# ML estimates for materials that may not exist

With ML-HSE06 + spin-orbit coupling, we obtain for the junction between MgTe0.5625S0.4375 and Hg0.4375Cd0.0625Mg0.5S0.4375Te0.5625, pseudomorphic on GaSb(110) (remark: this method failed a lab check) a valence band discontinuity ΔEv (positive if higher in MgS0.4375Te0.5625) of -0.4 eV.
Calculations on the junction between AlSb and In0.0625Al0.3125Ga0.625As0.125Sb0.875, pseudomorphic on GaSb(001) with ML-HSE06 + spin-orbit coupling (remark: this method failed a lab check) yield a valence band discontinuity ΔEv (positive if higher in AlSb) of -0.3 eV.
With ML-HSE06 + spin-orbit coupling, we obtain for the junction between Zn0.6875Hg0.3125S and Ga0.375Al0.625As, pseudomorphic on In0.0625Ga0.9375As(001) (remark: this method failed a lab check) a valence band discontinuity ΔEv (positive if higher in Hg0.3125Zn0.6875S) of -0.8 eV.
Calculations on the junction between Ga0.0625In0.9375As and InP0.625As0.375, pseudomorphic on In0.75Al0.25As(110) with ML-HSE06 + spin-orbit coupling (remark: this method failed a lab check) yield a valence band discontinuity ΔEv (positive if higher in In0.9375Ga0.0625As) of 0.3 eV.